Surrogate-model predictions

compound	symmetry	system	method	remark	result
zincblende InP	-	Na_{i}-N_{P} pair	ML-HSE06	-	binding energy Eb (EF = Ev + Eg/2, positive = bound) -0.01 eV
alpha-quartz SiO2	-	Te_{O}-Be_{Si} pair	estimated HSE06	shallow levels aren't counted	transition level ε(2+/+) measured from the VBM 1.63 eV
diamond cubic Si	Fd-3m	As on Si's site next to interstitial Cr	ML-predicted HSE06	-	binding energy Eb (As_{Si}[+] + Cr_{i}[0] + e⁻ -> (As_{Si}-Cr_{i})[0], positive = bound) 0.16 eV
polar orthorhombic HfO2	-	diffusion of the C_{O}-V_{O} complex, q = +2	surrogate HSE06	-	migration barrier 1.53 eV
4H-SiC	P63mc	F on C's site next to interstitial Co	ML-HSE06	-	binding energy Eb (F_{C}[−] + Co_{i}[0] -> (F_{C}-Co_{i})[−], positive = bound) 2.41 eV
cubic diamond (C)	-	Li_{i}-Hf_{C} pair	surrogate HSE06	-	binding energy Eb (Hf_{C}[0] + Li_{i}[−] -> (Hf_{C}-Li_{i})[−], positive = bound) 2.2 eV
wurtzite GaN	-	Y_{Ga}-Ca_{Ga} pair	estimated HSE06	-	binding energy Eb (Ca_{Ga}[+] + Y_{Ga}[0] -> (Ca_{Ga}-Y_{Ga})[+], positive = bound) 0.07 eV
monoclinic ZrO2	P2_1/c, #14	Nb_{Zr}-K_{Zr} pair	surrogate HSE06	shallow levels aren't counted	transition level ε(2+/0) measured from the VBM 0.88 eV
2H-WS2	-	N_{S}-Mg_{W} pair	ML-HSE06	shallow levels aren't counted	transition level ε(2−/3−) measured from the VBM 1.22 eV
CuAu-type In0.5Ga0.5As	-	N_{As}-Ba_{Ga} pair, an ordered alloy	ML-estimated HSE06	shallow levels aren't counted	transition level ε(0/−) measured from the VBM 0.26 eV
h-BN	P63/mmc	La on B's site next to interstitial Cu	estimated HSE06	-	binding energy Eb (neutral pair from neutral constituents, positive = bound) 1.63 eV
zincblende GaAs	-	Br_{i} migration, q = +3	ML-estimated HSE06	-	migration barrier 1.6 eV